magnesium metatitanate (MgTiO3) (R3c), (10-14) face / ML-r2SCAN+rVV10 / E_surf 1.76 J/m2
indium palladium phosphide (In2Pd5P2) (P-1), (01-1) face / ML-DFT (PBEsol) / E_surf 1.09 J/m2
Fe-Zn compound FeZn (I41/amd), (112) face / ML-DFT (r2SCAN) / E_surf 1.67 J/m2
yttrium hafnium scandium germanide (Y3Hf3Sc3Ge7) (Cmmm), (010) face / ML-DFT (r2SCAN) / E_surf 1.25 J/m2
barium calcium vanadium oxide (Ba6Ca4V6O25) (P1), (010) face / ML-DFT (r2SCAN) / E_surf 0.67 J/m2
BeGeAsP (Pmm2), (112) surface / ML-DFT (r2SCAN) / E_surf 1.06 J/m2
Tl-Sn-Ag compound TlSn2Ag (Pmmn), (101) face / ML-r2SCAN+rVV10 / E_surf 0.60 J/m2
LiSnI3 (P21/m), (100) surface / ML-r2SCAN+rVV10 / E_surf 0.15 J/m2
Pt1 Sb1 Si1 (Pbca), (100) face / ML-DFT (r2SCAN) / E_surf 1.16 J/m2
As1 H1 (P21/c), (104) face / ML-DFT (r2SCAN) / E_surf 0.06 J/m2
Ge1 Mg6 O8 (Fm-3m), (311) face / ML-r2SCAN+U / E_surf 2.04 J/m2
magnesium zirconium tantalum oxide (MgZrTa2O8) (P63), (10-10) face / ML-DFT (r2SCAN) / E_surf 1.31 J/m2
strontium palladium silver antimonide (SrPdAgSb2) (P4/nmm), (001) face / ML-DFT (r2SCAN) / E_surf 0.73 J/m2
MnIr3 (Immm), (010) surface / ML-DFT (r2SCAN) / E_surf 2.62 J/m2
Nb-Pt compound NbPt3 (I4/mmm), (310) face / ML-DFT (r2SCAN) / E_surf 2.31 J/m2
ordered Hf0.5Zr2.5Ni2 (P4/m), (210) face / ML-DFT (r2SCAN) / E_surf 1.95 J/m2